CaH14C8S2N4O4 in Pc
functional: ML-r²SCAN+rVV10
stiffness matrix element C33: 37 GPa

Y3Ag5 in I4/mmm
functional: ML-DFT-r2SCAN
stiffness matrix element C33: 125 GPa

In2Ga5Sn2 in C2/m
functional: ML-DFT-r2SCAN
stiffness matrix element C33: 67 GPa

Hf5Zr3Ti in Cmmm
functional: ML-DFT-r2SCAN
stiffness matrix element C33: 151 GPa

Pd2MnTi4 in R-3m
functional: ML-DFT-r2SCAN
stiffness matrix element C33: 231 GPa

BaCaAu4Al2 in C2/c
functional: ML-DFT-r2SCAN
stiffness matrix element C33: 84 GPa

Nb3Cu3Pt2 in Pmmm
functional: ML-DFT-r2SCAN
stiffness matrix element C33: 283 GPa

PbFeF4 in Cmc2_1
functional: ML-r²SCAN+U
stiffness matrix element C33: 88 GPa

MgGe3Br8 in R-3m
functional: ML-r²SCAN+rVV10
stiffness matrix element C33: 16 GPa

SrPt3Ga6 in P21/m
functional: ML-DFT-r2SCAN
stiffness matrix element C33: 145 GPa

Ti4Ni2C3 in P-3m1
functional: ML-DFT-r2SCAN
stiffness matrix element C33: 363 GPa

Y2PV in P2_1/m
functional: ML-DFT-r2SCAN
stiffness matrix element C33: 122 GPa

Zr12TiGa10W in Cmmm
functional: ML-DFT-r2SCAN
stiffness matrix element C33: 172 GPa

Nb2P2C3 in C2/m
functional: ML-DFT-r2SCAN
stiffness matrix element C33: 375 GPa

Sr3Zn6Co25Ge16 in I-4m2
functional: ML-DFT-r2SCAN
stiffness matrix element C33: 213 GPa

ZrGaP2Se6 in P-31c
functional: ML-r²SCAN+rVV10
stiffness matrix element C33: 24 GPa

Ga8H4CuN4MnS4 in P42/mmc
functional: ML-r²SCAN+rVV10
stiffness matrix element C33: 133 GPa

MnCo2As in C2
functional: ML-DFT-r2SCAN
stiffness matrix element C33: 239 GPa

La2CuWO6 in R-3
functional: ML-DFT-r2SCAN
stiffness matrix element C33: 169 GPa

CaY2Al in P4/mmm
functional: ML-DFT-r2SCAN
stiffness matrix element C33: 53 GPa

Mg9In2N in P4/mmm
functional: ML-DFT-r2SCAN
stiffness matrix element C33: 85 GPa

SrIn2S2Se2 in C2
functional: ML-r²SCAN+rVV10 and r²SCAN
stiffness matrix element C33: 67 GPa

Ga5Ag4Zn in P4/mmm
functional: ML-DFT-r2SCAN
stiffness matrix element C33: 99 GPa

MgNi2As2 in P3m1
functional: ML-DFT-r2SCAN
stiffness matrix element C33: 155 GPa